Predictions of a model fitted to DFT for possibly hypothetical materials (not first-principles results).

## non-crystalline Ge55As24Te21 (at.%)
an ML model of a learned potential results
density: 5.10 g/cm³

## non-crystalline Ge17As42Se41 (at.%)
an ML model of a learned potential results
density: 4.33 g/cm³